ML-DFT (r2SCAN) predicts that NiAgAs2CN in I4/mmm has a density of states at the Fermi energy of 0.282 per eV per atom.

ML-DFT (r2SCAN) predicts that the Nb-W-Ir-Pt compound NbWIrPt in Pmmm has a density of states at the Fermi energy of 0.433 per eV per atom.

ML-DFT (r2SCAN) predicts that the Rh-Au-Ga compound Rh8Au2Ga in C2/m has a density of states at the Fermi energy of 1.12 per eV per atom.

ML-DFT (r2SCAN) predicts that Si3ZnC in Pm-3m has a density of states at the Fermi energy of 0.158 per eV per atom.